At the ML-r2SCAN+rVV10 level, InGaN₂(100) [wurtzite (11-20)] on top of tungsten diselenide (0001) (remark: this method failed a lab check) shows a work of interfacial separation of 0.5 J/m^2.
At the ML-r2SCAN+rVV10 level, Nb₃Si₂(100) on top of scandium(III) selenide (001) (remark: this method failed a lab check) shows a work of interfacial separation of 1.8 J/m^2.
According to ML-r2SCAN+rVV10, arsenic(0001) on top of titanium dioxide (100) (P4₂/mnm) (remark: this method failed a lab check) has a work of interfacial separation of 0.3 J/m^2.
According to ML-r2SCAN+rVV10, Cmc21 Si2N2O(100) on I4/mmm Sr2ZnN2(001) (remark: this method failed a lab check) has a work of interfacial separation of 1.5 J/m^2.